Estimates, from a fitted model

For each compound: ML-estimated volume per atom [Å³]; ML-estimated thermal conductivity λ [W/(m K)]; ML-estimated thermal expansion coefficient α [10⁻⁶/K]; ML-estimated highest phonon frequency ω_max [cm⁻¹]; ML-estimated energy of formation [eV per atom]
Te4Y3, 31 2.26 13.1 181 -1.6
CeCu2Mg, 19.8 16.4 17.5 252 -0.15
CrH6NO6P, 8.8 1.77 19.0 3305 -1.4
lithium metathiogermanate, 20 4.23 12.1 473 -1.0
Ta5Ge3B, 15.1 12.9 8.0 517 -0.49
B5F21Tb2, 12.9 2.84 15.9 1053 -3.5
Cs4MgAs2S8, 32 0.69 27.4 466 -1.1
NaP13, 22 3.89 17.1 566 -0.11